In place of calculations or measurements, all entries below give a machine-learned model's estimate of what the named method would yield. Some random noise has been added.

This section concerns the Sc interstitial and an extra Ni atom between lattice sites in adjacent positions in the Sc2O3 lattice, whose neutral-state binding energy in estimated HSE06 is 0.4 eV.
Evaluating the defect-pair binding energy (all species neutral, positive for attraction) for Ti at an interstitial site with F at an interstitial site as its nearest neighbour in HfO2 (P21/c) with estimated HSE06 gives about 4.4 eV.
Method: estimated HSE06; property: complex binding energy (sum of the two neutral formation energies minus that of the neutral pair); structure: zinc-blende ZnSe containing the Pt_Zn substitutional defect and Ti at an interstitial site as nearest neighbours; value: 3.5 eV.
The relaxed work of separation obtained with estimated r2SCAN for Nb(110) in contact with LiTaO3(10-10) (lithium niobate structure) across an interface containing 5.0e14 Al atoms per square centimetre (remark: not checked against measurements) is 1.3 J/m².
